Properties predicted by machine learning (not first-principles results)

With ML-r2SCAN, we obtain for Cr6Fe9Pt9C8 (Fd-3m) a universal anisotropy index A^U of 0.062.
With ML-r2SCAN, we obtain for YZnGa2Rh (I-4m2, No. 119) a universal anisotropy index A^U of 0.47.